Neural-network predictions for known or invented materials:

When monoclinic Cl$_5$Cs$_6$I [C2/m] is calculated with ML-r2SCAN+rVV10 shifted to the HSE06 gap, the efficiency of an ideal solar cell 0.5 μm thick by direct absorption is 0.0 %. We ran ML-r2SCAN+U shifted to the HSE06 gap on ICoFeBr6 [#102] and found that its efficiency of an ideal solar cell 0.5 μm thick by direct absorption is 29.0 %. When tetragonal O$_6$Pb$_2$SiZr [I4mm] is calculated with ML-r2SCAN shifted to the HSE06 gap, the efficiency of an ideal solar cell 0.5 μm thick by direct absorption is 0.1 %. We ran ML-r2SCAN+rVV10 shifted to the HSE06 gap on Cs2CaGeCl6 [Fm-3m] and found that its efficiency of an ideal solar cell 0.5 μm thick by direct absorption is 0.0 %. When orthorhombic S$_4$SrY$_2$ [Pnma] is calculated with ML-r2SCAN+rVV10 shifted to the HSE06 gap, the efficiency of an ideal solar cell 0.5 μm thick by direct absorption is 1.8 %. We ran ML-r2SCAN shifted to the HSE06 gap with spin–orbit coupling on tetragonal Cs$_2$O$_4$W [I4/mmm] and found that its efficiency of an ideal solar cell 0.5 μm thick by direct absorption is 0.1 %. When triclinic Ge$_5$H$_{13}$N$_3$O$_4$S [P$\bar{1}$] is calculated with ML-r2SCAN+rVV10 shifted to the HSE06 gap, the efficiency of an ideal solar cell 0.5 μm thick by direct absorption is 0.0 %. We ran ML-r2SCAN+rVV10 shifted to the HSE06 gap on monoclinic Ca$_4$F$_5$N [P2/m] and found that its efficiency of an ideal solar cell 0.5 μm thick by direct absorption is 1.0 %. We ran ML-r2SCAN+rVV10 shifted to the HSE06 gap on monoclinic As$_2$Ga$_2$K$_2$O [C2/m] and found that its efficiency of an ideal solar cell 0.5 μm thick by direct absorption is 18.0 %. When monoclinic AgBr$_6$N$_3$O$_7$Pb$_5$ [P2$_1$/m] is calculated with ML-r2SCAN+rVV10 shifted to the HSE06 gap, the efficiency of an ideal solar cell 0.5 μm thick by direct absorption is 0.9 %. We ran ML-r2SCAN+U+rVV10 shifted to the HSE06 gap on monoclinic Cl$_6$CrKTl [C2] and found that its efficiency of an ideal solar cell 0.5 μm thick by direct absorption is 16.1 %. We ran ML-r2SCAN shifted to the HSE06 gap on rhombohedral Cr$_7$Cs$_2$S$_{15}$Zr$_2$ [R3] and found that its efficiency of an ideal solar cell 0.5 μm thick by direct absorption is 26.0 %. When cubic CaH$_6$IrRb [F$\bar{4}$3m] is calculated with ML-r2SCAN shifted to the HSE06 gap with spin–orbit coupling, the efficiency of an ideal solar cell 0.5 μm thick by direct absorption is 0.0 %. We ran ML-r2SCAN+rVV10 shifted to the HSE06 gap on triclinic Li$_2$NaSe$_3$Te$_3$Y$_3$ [P$\bar{1}$] and found that its efficiency of an ideal solar cell 0.5 μm thick by direct absorption is 5.1 %. We ran ML-r2SCAN+U shifted to the HSE06 gap on rhombohedral As$_3$MnO$_{12}$Ti$_2$ [R$\bar{3}$m] and found that its efficiency of an ideal solar cell 0.5 μm thick by direct absorption is 13.3 %. When BaLa2MgAs4S12 [P21/c] is calculated with ML-r2SCAN shifted to the HSE06 gap with spin–orbit coupling, the efficiency of an ideal solar cell 0.5 μm thick by direct absorption is 8.9 %. We ran ML-r2SCAN+rVV10 shifted to the HSE06 gap on monoclinic Al$_2$BaBr$_8$ [P2/c] and found that its efficiency of an ideal solar cell 0.5 μm thick by direct absorption is 0.0 %. When triclinic BF$_6$InRa [P1] is calculated with ML-r2SCAN shifted to the HSE06 gap, the efficiency of an ideal solar cell 0.5 μm thick by direct absorption is 0.0 %. When orthorhombic CaMg$_2$MoN$_4$ [Pmn2$_1$] is calculated with ML-r2SCAN shifted to the HSE06 gap, the efficiency of an ideal solar cell 0.5 μm thick by direct absorption is 0.0 %. We ran ML-r2SCAN+rVV10 shifted to the HSE06 gap on monoclinic Cd$_5$Cs$_6$S$_{30}$Sn$_9$Sr$_4$ [Cm] and found that its efficiency of an ideal solar cell 0.5 μm thick by direct absorption is 4.5 %. When monoclinic Cu$_2$GaH$_2$NaO$_{10}$P$_2$ [C2/c] is calculated with ML-r2SCAN shifted to the HSE06 gap, the efficiency of an ideal solar cell 0.5 μm thick by direct absorption is 0.0 %. We ran ML-r2SCAN+rVV10 shifted to the HSE06 gap on orthorhombic ClI$_3$PtTl$_2$ [Amm2] and found that its efficiency of an ideal solar cell 0.5 μm thick by direct absorption is 5.9 %. We ran ML-r2SCAN shifted to the HSE06 gap on monoclinic Ca$_2$Ga$_{11}$LaO$_{20}$ [Cm] and found that its efficiency of an ideal solar cell 0.5 μm thick by direct absorption is 0.0 %. When NaAlIn2RuF9 [Pmm2] is calculated with ML-r2SCAN shifted to the HSE06 gap, the efficiency of an ideal solar cell 0.5 μm thick by direct absorption is 11.1 %. When monoclinic CoMnO$_8$V$_2$ [P2$_1$/m] is calculated with ML-r2SCAN+U shifted to the HSE06 gap, the efficiency of an ideal solar cell 0.5 μm thick by direct absorption is 8.9 %. When triclinic CaMnO$_8$P$_2$ [P1] is calculated with ML-r2SCAN+U shifted to the HSE06 gap, the efficiency of an ideal solar cell 0.5 μm thick by direct absorption is 11.6 %. When monoclinic Na$_2$O$_{15}$PbSi$_6$ [Cc] is calculated with ML-r2SCAN shifted to the HSE06 gap, the efficiency of an ideal solar cell 0.5 μm thick by direct absorption is 0.0 %. We ran ML-r2SCAN+U shifted to the HSE06 gap on monoclinic Ba$_3$F$_{24}$Fe$_4$K$_4$Sr [P2$_1$/c] and found that its efficiency of an ideal solar cell 0.5 μm thick by direct absorption is 0.1 %. When Pu2H2AsBr3 [#156] is calculated with ML-r2SCAN+rVV10 shifted to the HSE06 gap, the efficiency of an ideal solar cell 0.5 μm thick by direct absorption is 20.6 %. When monoclinic As$_2$K$_2$LiLu [C2/m] is calculated with ML-r2SCAN+rVV10 shifted to the HSE06 gap, the efficiency of an ideal solar cell 0.5 μm thick by direct absorption is 15.3 %. We ran ML-r2SCAN+U shifted to the HSE06 gap on orthorhombic CrO$_6$SbTi [Cmm2] and found that its efficiency of an ideal solar cell 0.5 μm thick by direct absorption is 0.8 %. When monoclinic Ca$_2$MgMoO$_6$ [P2$_1$/c] is calculated with ML-r2SCAN shifted to the HSE06 gap, the efficiency of an ideal solar cell 0.5 μm thick by direct absorption is 0.2 %.